Approximate values from a learned model for possibly hypothetical materials (not simulated directly)

Calculations on monoclinic Rb₄Bi₂O₅ (Cm) with ML-HSE06 yield an ε∞ of 3.1.

With ML-r2SCAN, we obtain for hexagonal KLiTe (P6₃/mmc) a r2SCAN electronic dielectric constant of 4.2.

With ML-r2SCAN, we obtain for triclinic ordered La₂Fe₄Sn₀.₅Ge₀.₅O₁₁ (P1̄) a r2SCAN electronic dielectric constant of 5.0.

With ML-r2SCAN, we obtain for orthorhombic Ca₃Zr₂Te₃O₁₆ (Pnma) a r2SCAN electronic dielectric constant of 3.7.

Calculations on monoclinic In₂Fe₃Bi₄Te₁₂ (C2/m) with ML-r2SCANh yield an ε∞ of 16.

With ML-r2SCAN, we obtain for BaPt(AsO4)2 (C2/m) an ε∞ of 3.8.

Calculations on trigonal LaScTeO₆ (P3̄1c) with ML-HSE06 yield an ε∞ of 3.6.

With ML-r2SCAN, we obtain for monoclinic Be₂GaGeSiN₅ (P2₁) a r2SCAN electronic dielectric constant of 4.7.

With ML-r2SCAN, we obtain for BaGdAgS3 (Cmcm) a r2SCAN electronic dielectric constant of 5.9.

Calculations on Cs2SmYS4 (Pmma) with ML-HSE06 yield an ε∞ of 4.5.

Calculations on tetragonal Al₂SeS₂ (I4₁md) with ML-HSE06 yield an ε∞ of 4.3.

With ML-r2SCAN and r2SCAN+rVV10, we obtain for SrPd2F6 (C2/m) an ε∞ of 2.9.

Calculations on orthorhombic SrCdO₂ (Pnma) with ML-HSE06 yield an ε∞ of 4.1.

With ML-r2SCAN, we obtain for triclinic ordered CaZr₀.₅Ti₀.₅SnO₅ (P1̄) an ε∞ of 4.1.

Calculations on orthorhombic ordered In₀.₂Ga₀.₈N (Cmc2₁) with ML-r2SCAN yield a r2SCAN electronic dielectric constant of 5.9.

With ML-HSE06, we obtain for Li6Cd2P2IrO13 (I-42m) an ε∞ of 3.5.

Calculations on monoclinic Rb₂TeO₃ (C2/m) with ML-r2SCAN yield a r2SCAN electronic dielectric constant of 2.7.

With ML-HSE06, we obtain for triclinic Be₄ZnInBiTe₈ (P1̄) an ε∞ of 9.

With ML-r2SCAN and r2SCAN+rVV10, we obtain for InAl3Se4 (P63mc) an ε∞ of 6.2.

With ML-HSE06, we obtain for orthorhombic BaLa₁₄Mg₂Se₂₄ (Fddd) an ε∞ of 6.2.

With ML-HSE06, we obtain for monoclinic C₃H₄CsN₇O (P2₁) an ε∞ of 2.6.

Calculations on monoclinic BaGeV₂O₈ (C2/m) with ML-HSE06 yield an ε∞ of 3.4.

With ML-r2SCANh, we obtain for triclinic SrTi₂O₅ (P1̄) an ε∞ of 4.3.

With ML-r2SCAN, we obtain for trigonal Ba₃MgV₂O₉ (P3̄m1) an ε∞ of 5.8.